Surrogate-model predictions for materials that may not exist

With ML-DD-RSH-CAM, we obtain for a H_i center in Pd3Rb2Se4 [Fddd, No. 70] (remark: further charges may be stable) a (0/+) level relative to the valence band maximum of 1.14 eV.

Calculations on a Sc_i center in ScLu3Y12O24 [P-1, No. 2] with ML-HSE06 (remark: further charges may be stable) yield a (0/+) level relative to the valence band maximum of 5.11 eV.